Machine-learning estimates, not calculations

With ML-predicted r2SCAN+rVV10, we obtain for Fm-3m Na2O (111) covered by Amm2 BaTiO3 (100) a work of separation of 1.25 J m⁻².
Calculations on F-43m InP (111)B covered by P6_3/mmc Nb2GaC (0001) with ML-predicted r2SCAN+rVV10 (remark: this method failed a lab check: work of separation) yield a work of separation of 3.69 J m⁻².
With ML-predicted r2SCAN+rVV10, we obtain for P-3m1 Ge2Sb2Te5 (0001) covered by Fd-3m C (111) a work of separation of 1.16 J m⁻².
Calculations on C2/m BiS2 (10-1) covered by I4/mmm Bi2O2Te (101) with ML-predicted r2SCAN+rVV10 yield a work of separation of 0.73 J m⁻².